Learned estimates of DFT results for materials that may not exist

With ML-r2SCAN, we obtain for SrRh3Ag2 (P6/mmm, #191) a modulus of rigidity of 50 GPa.